ML estimates for materials that may not exist (not calculations)

* LiBeCl3 (space group P1): ML-r2SCAN ε_∞ (r2SCAN) 2.6
* O-terminated diamond(110) with a RhSi overlayer: ML-r2SCAN interface energy -0.5 J m⁻²
* Y2Cu2O5 (space group Pbam): ML-PBEsol+U clamped-ion dielectric permittivity ε(∞) 6.5
* ScHfTaO6 (space group P321): ML-HSE06 estimated E_gap 5.7 eV